Calculated results with some random noise added

{"compound": "3C-SiC", "system": "diffusing Sb interstitials, q = +3", "method": "approximate r2SCAN", "remark": "r2SCAN's barrier changed by -0.59 eV from the smaller supercell to the larger, so it may not be converged in the cell's size; In r2SCAN a form with the displaced host atom further from the guest, or the host further rearranged, lies up to 0.5 eV below the lowest compact form", "migration barrier (in all three dimensions) [eV]": 3.51}